Surrogate-model predictions

At the ML-HSE06 level, the (W_Hf–Sr_Zr) defect complex in ordered Hf₀.₅Zr₀.₅O₂ (Pc, No. 7) (ordered alloy structure) shows a pair binding energy (isolated defects minus complex) for Sr_Zr[2-] + W_Hf[1+] -> (Sr_Zr–W_Hf)[1-] of 0.64 eV.

According to estimated HSE06, the (Mnᵢ–V_Hf) defect complex in baddeleyite-type HfO₂ has a pair binding energy (isolated defects minus complex) for V_Hf[4-] + Mnᵢ[1+] -> (V_Hf–Mnᵢ)[3-] of 3.42 eV.

At the ML-predicted HSE06 level, the (N_B–Br_N) defect complex in h-BN (P6₃/mmc, No. 194) shows a pair binding energy (isolated defects minus complex) for neutral defects of 2.97 eV.

According to ML-HSE06, the (Cl_O–Cd_Al) defect complex in alpha-Al₂O₃ has a pair binding energy (isolated defects minus complex) for Fermi energy at mid-gap of 0.85 eV.

At the estimated r2SCAN level, the Fe–vacancy pair moving on the Zn sublattice in ZnO (singly negative) shows a migration barrier of 1.11 eV.

At the ML-estimated HSE06 level, the (N_O–Ga_Y) defect complex in cubic Y₂O₃ (Ia3̄, No. 206) (remark: shallow levels aren't counted) shows a transition level (0/2+) above Ev of 2.17 eV.

At the ML-HSE06 level, Ag on Ga's site next to C on N's site in wurtzite GaN (P63mc) shows a pair binding energy (isolated defects minus complex) for neutral defects of 1.14 eV.

According to ML-HSE06, the (Si_N–Na_Si) defect complex in sinoite (Si₂N₂O) has a pair binding energy (isolated defects minus complex) for Na_Si[2-] + Si_N[1-] -> (Na_Si–Si_N)[3-] of 0.68 eV.